Surrogate-model predictions

Q: What does surrogate r2SCAN+rVV10 give for CuAu(101) on Al-ended Ti3AlC2(0001) (312 MAX structure) (remark: this method has passed no lab check, and failed one on pairs that react)?
A: The interfacial cleavage energy is 2.9 J m⁻².

Q: What does surrogate r2SCAN+rVV10 give for a Pm-3n W (100)/P-3m1 PtTe2 (0001) junction?
A: The work of separation (WoS) is 2.51 J m⁻².

Task: estimate the surrogate r2SCAN+rVV10 result for an I41/amd YSi2 (001)/Im-3m Li (110) junction.
Answer: work of separation (WoS) 2.1 J m⁻²

Q: What does surrogate r2SCAN+rVV10 give for an I4/mmm Ba2ZrO4 (001)/P4/nmm SnO (001) junction?
A: The work of separation (WoS) is 0.27 J m⁻².